{"compound": "Ba2Pt2Al", "space_group": "Immm", "method": "ML-r²SCAN", "ω_p [eV]": 3.7}
{"compound": "Rh₆Co₄Fe₂₀Y₅", "space_group": "P6/mmm, hexagonal", "method": "ML-r²SCAN", "ω_p [eV]": 3.1}
{"compound": "tetragonal Mn₃Ga(001)/tetragonal Cu₂ZnSiTe₄(001) Schottky contact", "method": "ML-r2SCAN+rVV10 with HSE06 band edges", "remark": "this method failed a lab check", "electron injection barrier [eV]": 0.6}
{"compound": "TlF2", "space_group": "Cmce", "method": "ML-r2SCAN+rVV10", "effective hole mass [m_e]": 2.8}
{"compound": "BaLi₂S₂", "space_group": "I4/mmm, tetragonal", "system": "temp. 300 K", "method": "ML-r²SCAN", "κ_lat without phonon-isotope scattering [W/mK]": 4}
{"compound": "Sn₃MgSc₂Sr₂O₁₂", "space_group": "P1, triclinic", "system": "(001) surface", "method": "ML-r²SCAN", "surface energy σ [J m-2]": 1.3}
{"compound": "Nb₄Ba₅O₁₅", "space_group": "P3̄m1, trigonal", "method": "ML-G0W0 with spin-orbit coupling", "predicted E_gap [eV]": 4.5}
{"compound": "1L WSSe (S side down) on a TaN(110) electrode", "method": "ML-r2SCAN+rVV10", "rigid work of separation [J m-2]": 1.5}
{"compound": "CuZnSnO4", "space_group": "Imma", "method": "ML-r²SCAN", "effective hole mass [m_e]": 4}
{"compound": "Dy₃Nd", "space_group": "P6₃/mmc, hexagonal", "method": "ML-r2SCAN+D4", "rigidity modulus [GPa]": 24}
{"compound": "Fe₇Cd₂N₅O₅", "space_group": "P4/mmm, tetragonal", "method": "ML-r²SCAN", "rigidity modulus [GPa]": 46}
{"compound": "SiO₂/HfO₂ (amorphous, oxide dipole layer with Ta/Nb = 50/50, Ta + Nb dose: 3.6×10¹⁴ atoms/cm²)", "method": "ML-r²SCAN", "remark": "a learned potential made the glass; this method failed a lab check; the HfO2 is largely crystalline", "ΔV_T [V]": -0.22}